Output of a DFT surrogate for real and hypothetical materials.

ML-r²SCAN run on Mg₂O₇Ta₂ [No. 227], (211) face finished: valence band maximum below the vacuum level = 6.2 eV
ML-GGA-PBEsol run on Sr3Mg3TaAl9O8 [Cm] finished: heat of formation = -1.9 eV atom⁻¹
ML-r²SCAN run on Ga₇Na₃Pt₄ [No. 71], interchange of one Na atom and one Pt atom, charge: 0 finished: site-exchange energy for two neighboring atoms = 1.2 eV
ML-GGA-PBEsol run on Sc₄Si [No. 125] finished: heat of formation = -0.3 eV atom⁻¹
ML-r²SCAN run on AsSe₂Te [No. 1] finished: high-frequency dielectric constant ε∞ (r2SCAN) = 7.5
ML-r²SCAN run on Ti3Sn3As2Te [Pmmn] finished: predicted band-gap energy = 0.0 eV
ML-r2SCAN+rVV10 run on BaSn₃Te₄ [No. 6] finished: effective hole mass = 0.30 m₀
ML-r2SCAN+U run on B₅CoNdO₁₀ [No. 14] (remark: 4f levels left out) finished: predicted band-gap energy = 3.8 eV